Machine-learning estimates, not calculations

Within ML-predicted r²SCAN+rVV10, Fm-3m Au (100)/I222 Ag2BaSnSe4 (001) (remark: this method failed a lab check: work of separation) is found to have an interfacial work of separation of 0.91 J m-2.
Within ML-predicted r²SCAN+rVV10, I4/mcm W5Si3(110) on P63/mcm Hf5Si3(10-10) is found to have an interfacial work of separation of 4.26 J m-2.
Pnma ZrGe(010) on Ibam Ba2ZnSb2(010) was studied in ML-predicted r²SCAN+rVV10 (remark: this method failed a lab check: work of separation), where its interfacial work of separation equals 0.9 J m-2.
P4132 Nb3Al2C (110)/Pm-3m ScPt (110) was studied in ML-predicted r²SCAN+rVV10, where its interfacial work of separation equals 3.17 J m-2.
Within ML-predicted r²SCAN+rVV10, P6/mmm MgB2(0001) on Pnma Ir2Si(001) is found to have an interfacial work of separation of 3.88 J m-2.
Pm-3m TiIr3 (110)/Pna21 CdP2 (100) was studied in ML-predicted r²SCAN+rVV10 (remark: this method failed a lab check: work of separation), where its interfacial work of separation equals 2.79 J m-2.
P41212 SiO2(001) on R-3m B(01-12) was studied in ML-predicted r²SCAN+rVV10, where its interfacial work of separation equals 3.56 J m-2.
Within ML-predicted r²SCAN+rVV10, I4/mmm WSi2 (001)/P63mc CdSe (10-10) (remark: this method failed a lab check: work of separation) is found to have an interfacial work of separation of 1.01 J m-2.
Within ML-predicted r²SCAN+rVV10, Pm-3m LuPd(110) on Fd-3m Ge(111) (remark: this method failed a lab check: work of separation) is found to have an interfacial work of separation of 2.59 J m-2.
P63/mmc Pt2Si3 (10-10)/Fm-3m LaN (100) was studied in ML-predicted r²SCAN+rVV10 (remark: this method failed a lab check: work of separation), where its interfacial work of separation equals 1.97 J m-2.
Within ML-predicted r²SCAN+rVV10, Fm-3m ZrC (100)/P4/mcc TaTe4 (100) is found to have an interfacial work of separation of 0.84 J m-2.
Within ML-predicted r²SCAN+rVV10, P63/mmc C (0001)/Pm-3m MgAg (111) is found to have an interfacial work of separation of 0.65 J m-2.